Surrogate-model predictions (not simulated directly).

Ag(111) on TiO2-ended SrTiO3(001) (cubic perovskite structure); ML-r2SCAN+rVV10 with HSE06 band edges; n-type SBH: 0.27 eV
CuPd(110) on a quartz-structured SiO₂(0001) substrate; ML-r2SCAN+rVV10 with HSE06 band edges; n-type SBH: 2.61 eV
Ni(001) on a SnO₂(101) substrate; ML-r2SCAN+rVV10 with HSE06 band edges; n-type SBH: 0.01 eV
CuAu(101) on MgGa2O4(001) (spinel structure); ML-r2SCAN+rVV10 with HSE06 band edges; n-type SBH: 1.86 eV
Os(0001) on Al2SiO5(001) (andalusite structure); ML-r2SCAN+rVV10 with HSE06 band edges; n-type SBH: 3.91 eV
CuAu(101) on a ZnAl₂O₄(001) substrate; ML-r2SCAN+rVV10 with HSE06 band edges; n-type SBH: 2.82 eV
In(101) on MgWO4(010) (wolframite structure); ML-r2SCAN+rVV10 with HSE06 band edges; n-type SBH: 0.68 eV
Mo(110) on an YPO₄(100) substrate; ML-r2SCAN+rVV10 with HSE06 band edges; n-type SBH: 3.29 eV
Au(001) on a rutile-structured GeO₂(110) substrate; ML-r2SCAN+rVV10 with HSE06 band edges; n-type SBH: 0.50 eV
Pd(001) on SnO2(110) (rutile structure); ML-r2SCAN+rVV10 with HSE06 band edges; n-type SBH: 0.16 eV
Re(0001) on a ThO₂(111) substrate; ML-r2SCAN+rVV10 with HSE06 band edges; n-type SBH: 2.26 eV
Ag(111) on a Si-ended La₂SiO₅(010) substrate; ML-r2SCAN+rVV10 with HSE06 band edges; n-type SBH: 2.43 eV
Ir(001) on LaPO4(010) (monazite structure); ML-r2SCAN+rVV10 with HSE06 band edges; n-type SBH: 4.26 eV
CuPd(110) on a diamond-structured C(111) substrate; ML-r2SCAN+rVV10 with HSE06 band edges; n-type SBH: 3.86 eV
Rh(001) on a NaTaO₃(001) substrate; ML-r2SCAN+rVV10 with HSE06 band edges; n-type SBH: 0.75 eV
Rh(001) on a baddeleyite-structured ZrO₂(1̄11) substrate; ML-r2SCAN+rVV10 with HSE06 band edges; n-type SBH: 2.03 eV